Cu2MgMn4(PO4)6 (C2, monoclinic) was studied in ML-r2SCAN+U, where its estimated energy gap equals 0.44 eV.